Estimates, from a fitted model

compound | ML-estimated dielectric constant
Mg1.8Fe0.22Si0.9Ti0.1O4 (space group Pnma, No. 62), 7.9
Ba2SrNbO6, 29.6
samarium trihydride (SmH3) (space group Pnma, No. 62), 18.5
Bi4S3O12, 34.8
Ca0.52Sr0.48TiO3, 363
Li0.75Fe0.25O, 12.8
Sr3Lu0.1Mg0.9Nb2O9, 37.0
Ba0.96Ca0.04ZrO3, 52
YSc2InO6, 16.0
InGa2P3, 11.7
Bi0.5La0.5VO4, 23.4
Tm2O2S0.8Se0.2, 13.5
LaZrTaO6, 38.0
SmGeTaO6, 23.9
GdTiCrSe2O9, 21.9
Sn2RhF7, 9.2
Ba3Sr2V1.56Ta2.44O15, 26.7
Sr0.2Ca3.8GdB3O10, 10.7
PbTi0.7Sn0.3O3, 408
BaLaMn0.16Fe1.84O5.91, 30.5
LiNi0.81Ca0.19PO4, 7.5
NaAgTeO4, 9.3
CsCr2BiO8, 16.5
AgCP, 7.2
La2ZnNiO5, 27.1
GeIr2O6, 13.7
PbSiTeO6, 19.9
LiCdPS4, 8.6
praseodymium borate (PrBO3), 14.0
MnIn4Sb2Se10, 32.0
PSF3, 3.91
Zn3O4, 9.2